Task: estimate the ML-r2SCAN with HSE06 band edges result for bromine replacing oxygen in cubic BaO (baria) (Fm-3m, cubic) (remark: further charges may be stable).
Answer: transition level above valence band (+1/0) 3.32 eV

Task: estimate the ML-HSE06 + SOC result for the InAlP (In fraction 0.375)/In0.4375Al0.4375Ga0.125As0.875P0.125 heterojunction, (001) orientation, at the in-plane lattice constant of Al0.0625Ga0.9375As (remark: this method failed a lab check).
Answer: electron barrier from the first layer into the second 0.07 eV